{"formula": "P2Te3", "sg": "No. 12", "case": "(401) surface plane", "xc": "ML-r2SCAN+rVV10", "surface energy σ [J/m^2]": 0.22}
{"formula": "ThFe2Ge2", "sg": "No. 129", "case": "(112) surface plane", "xc": "ML-DFT-r2SCAN", "surface energy σ [J/m^2]": 1.34}
{"formula": "Gd3ScO", "sg": "No. 221", "case": "(111) surface plane", "xc": "ML-DFT-r2SCAN", "surface energy σ [J/m^2]": 1.04}
{"formula": "ScNb6N8", "sg": "Fm-3m", "case": "(110) surface", "xc": "ML-DFT-r2SCAN", "surface energy σ [J/m^2]": 2.14}
{"formula": "Sr3TiZn2Si3", "sg": "No. 63", "case": "(312) surface plane", "xc": "ML-DFT-r2SCAN", "surface energy σ [J/m^2]": 0.90}
{"formula": "PbBiAuS3", "sg": "No. 2", "case": "(010) surface plane", "xc": "ML-r2SCAN+rVV10", "surface energy σ [J/m^2]": 0.39}
{"formula": "CsBaNdWO6", "sg": "F-43m", "case": "(110) surface", "xc": "ML-DFT-r2SCAN", "surface energy σ [J/m^2]": 0.98}
{"formula": "Hf27Nb6Te10", "sg": "No. 141", "case": "(103) surface plane", "xc": "ML-DFT-r2SCAN", "surface energy σ [J/m^2]": 1.31}
{"formula": "ScInAs2S5", "sg": "No. 1", "case": "(-111) surface plane", "xc": "ML-r2SCAN+rVV10", "surface energy σ [J/m^2]": 0.36}
{"formula": "Mg3Zr3Zn6Co4", "sg": "No. 38", "case": "(151) surface plane", "xc": "ML-DFT-r2SCAN", "surface energy σ [J/m^2]": 1.47}
{"formula": "Hf3Co2Ni3", "sg": "P-62m", "case": "(11-20) surface", "xc": "ML-DFT-r2SCAN", "surface energy σ [J/m^2]": 2.17}
{"formula": "Bi10Te3", "sg": "No. 166", "case": "(10-113) surface plane", "xc": "ML-r2SCAN+rVV10", "surface energy σ [J/m^2]": 0.48}
{"formula": "Ba2VIn10Ni3C3N9", "sg": "P4/mmm", "case": "(001) surface", "xc": "ML-DFT-r2SCAN", "surface energy σ [J/m^2]": 0.59}
{"formula": "TiMn4Al", "sg": "No. 216", "case": "(100) surface plane", "xc": "ML-DFT-r2SCAN", "surface energy σ [J/m^2]": 2.02}
{"formula": "MgCu5Zn4", "sg": "P4/mmm", "case": "(103) surface", "xc": "ML-DFT-r2SCAN", "surface energy σ [J/m^2]": 1.32}
{"formula": "SrLu2O4", "sg": "No. 63", "case": "(110) surface plane", "xc": "ML-DFT-r2SCAN", "surface energy σ [J/m^2]": 1.33}